To the reader: each result here is what a machine-learned model estimates the named functional would give, not a calculation or measurement. Some random noise has been added.

The complex binding energy (sum of the two neutral formation energies minus that of the neutral pair) for a pair of adjacent defects in 1L MoTe2 comprising an extra Ru atom on the monolayer and the Nb-on-Te substitution, according to ML-predicted HSE06, is about 0.78 eV.
In the ML-predicted r²SCAN description of Ga occupying one Si site at the junction of a-Al0.6Si0.4O1.7 and Si(001) (remark: an idealized interface; a learned potential made the glass), the interfacial segregation energy is 0.2 eV.
The entry for an interface holding 14.0 atoms of F per square nanometre between Ti(0001) and niobium monoxide-type NbO(110) (remark: not checked against measurements) records the ML-predicted r²SCAN relaxed separation work (lower of the values for leaving the impurity on the film or on the substrate) as 0.66 J m⁻².
ML-predicted HSE06 puts the binding energy of the added interstitial for a single Zn interstitial trapped by the Bi4V complex in diamond cubic Si (Fd-3m) (remark: all defects neutral) at 1.55 eV.
